# Approximate values from a learned model for real and hypothetical materials

[ML-r2SCAN+rVV10 with HSE06 band edges] P63/mmc Cd(10-11) on R-3m CaGa2As2(11-20), fit 3 (remark: this method failed a lab check): Schottky barrier height for electrons = 0.8 eV
[ML-r2SCAN+rVV10 with HSE06 band edges] hexagonal Pm(0001)/hexagonal CaAgP(10-10) stack (remark: this method failed a lab check; 4f levels left out): Schottky barrier height for electrons = 0.0 eV
[ML-r2SCAN+rVV10 with HSE06 band edges] hexagonal Os(0001)/orthorhombic LaGaO3(110) stack (remark: this method failed a lab check): Schottky barrier height for electrons = 2.5 eV
[ML-r2SCAN+rVV10 with HSE06 band edges] cubic Ag(111)/cubic Cs2PtCl6(100) stack (remark: this method failed a lab check): Schottky barrier height for electrons = 0.8 eV
[ML-r2SCAN+rVV10 with HSE06 band edges] cubic LaNi2(100)/monoclinic HfZrO4(10-2) [ferroelectric hafnia (210)] stack (remark: this method failed a lab check): Schottky barrier height for electrons = 1.3 eV
[ML-r2SCAN+rVV10 with HSE06 band edges] hexagonal AlB2(0001)/tetragonal CdZnTe2(100) [zincblende (110)] stack (remark: this method failed a lab check): Schottky barrier height for electrons = 0.6 eV
[ML-r2SCAN+rVV10 with HSE06 band edges] hexagonal NbSi2(0001)/orthorhombic Ca3GeO(121) stack (remark: this method failed a lab check): Schottky barrier height for electrons = 0.8 eV
[ML-r2SCAN+rVV10 with HSE06 band edges] hexagonal C(0001)/4H SiC(11-20) stack (remark: this method failed a lab check): Schottky barrier height for electrons = 1.5 eV
[ML-r2SCAN+rVV10 with HSE06 band edges] tetragonal Pt3Ge(101)/cubic CdTe(100) stack, fit 2 (remark: this method failed a lab check): Schottky barrier height for electrons = 0.6 eV
[ML-r2SCAN+rVV10 with HSE06 band edges] hexagonal V2AlC(0001)/hexagonal Na3Sb(10-11) stack (remark: this method failed a lab check): Schottky barrier height for electrons = -0.4 eV
[ML-r2SCAN+rVV10 with HSE06 band edges] Pnma CoB(210) on Im-3 IrAs3(100) (remark: this method failed a lab check): Schottky barrier height for electrons = 1.0 eV
[ML-r2SCAN+rVV10 with HSE06 band edges] cubic TmTl(110)/cubic GeTe(111) stack (remark: this method failed a lab check; 4f levels left out): Schottky barrier height for electrons = 0.2 eV
[ML-r2SCAN+rVV10 with HSE06 band edges] cubic VN(100)/orthorhombic AlInN2(100) [wurtzite (11-20)] stack (remark: this method failed a lab check): Schottky barrier height for electrons = 0.5 eV
[ML-r2SCAN+rVV10 with HSE06 band edges] cubic ScS(100)/TiO2(112) (I4_1/amd) stack (remark: this method failed a lab check): Schottky barrier height for electrons = 0.2 eV
[ML-r2SCAN+rVV10 with HSE06 band edges] trigonal Ti2O(01-11)/orthorhombic AlGaN2(010) [wurtzite (10-10)] stack (remark: this method failed a lab check): Schottky barrier height for electrons = 1.6 eV
[ML-r2SCAN+rVV10 with HSE06 band edges] tetragonal NbIr(101)/rhombohedral BaSnF6(01-12) stack (remark: this method failed a lab check): Schottky barrier height for electrons = 1.1 eV
[ML-r2SCAN+rVV10 with HSE06 band edges] monoclinic MoO2(010)/tetragonal GeO2(100) stack (remark: this method failed a lab check): Schottky barrier height for electrons = 0.7 eV
[ML-r2SCAN+rVV10 with HSE06 band edges] Fm-3m Ag(100) on I-42m Cu2CdSiTe4(110) (remark: this method failed a lab check): Schottky barrier height for electrons = 0.6 eV
[ML-r2SCAN+rVV10 with HSE06 band edges] Pbcn W2C(010) on F-43m InSb(110) (remark: this method failed a lab check): Schottky barrier height for electrons = -0.2 eV
[ML-r2SCAN+rVV10 with HSE06 band edges] tetragonal CoGa3(001)/rhombohedral BaTiF6(11-20) stack (remark: this method failed a lab check): Schottky barrier height for electrons = 0.5 eV
[ML-r2SCAN+rVV10 with HSE06 band edges] Fm-3m TaN(100) on Fdd2 Sr3As4(010) (remark: this method failed a lab check): Schottky barrier height for electrons = 0.4 eV
[ML-r2SCAN+rVV10 with HSE06 band edges] cubic Ac(100)/cubic LaAlO3(110) stack (remark: this method failed a lab check): Schottky barrier height for electrons = 0.5 eV
[ML-r2SCAN+rVV10 with HSE06 band edges] cubic Al(111)/tetragonal Cu2CdSnS4(001) stack (remark: this method failed a lab check): Schottky barrier height for electrons = 0.1 eV
[ML-r2SCAN+rVV10 with HSE06 band edges] trigonal Sc2C(0001)/cubic CdO(100) stack (remark: this method failed a lab check): Schottky barrier height for electrons = -1.1 eV
[ML-r2SCAN+rVV10 with HSE06 band edges] Cmcm FeAl6(001) on Pnma La2TiO5(001) (remark: this method failed a lab check): Schottky barrier height for electrons = 0.7 eV
[ML-r2SCAN+rVV10 with HSE06 band edges] cubic ZrIr3(110)/trigonal ZrS2(0001) stack (remark: this method failed a lab check): Schottky barrier height for electrons = 0.2 eV
[ML-r2SCAN+rVV10 with HSE06 band edges] cubic TiN(100)/monoclinic ZnV2O6(10-1) stack (remark: this method failed a lab check): Schottky barrier height for electrons = 0.4 eV
[ML-r2SCAN+rVV10 with HSE06 band edges] Fd-3m LiGa(100) on P63/mmc MoS2(0001), fit 2 (remark: this method failed a lab check): Schottky barrier height for electrons = 0.4 eV
[ML-r2SCAN+rVV10 with HSE06 band edges] hexagonal Ti2AlN(0001)/rhombohedral MgB9N(0001) stack (remark: this method failed a lab check): Schottky barrier height for electrons = 0.8 eV
[ML-r2SCAN+rVV10 with HSE06 band edges] tetragonal Ti5Se4(100)/orthorhombic Ag2BaSnS4(001) stack (remark: this method failed a lab check): Schottky barrier height for electrons = 0.4 eV
[ML-r2SCAN+rVV10 with HSE06 band edges] rhombohedral SrSn2As2(0001)/orthorhombic RbO(011) stack (remark: this method failed a lab check): Schottky barrier height for electrons = 2.6 eV
[ML-r2SCAN+rVV10 with HSE06 band edges] Im-3m Nb(110) on I-42d AgInSe2(101) (remark: this method failed a lab check): Schottky barrier height for electrons = -0.1 eV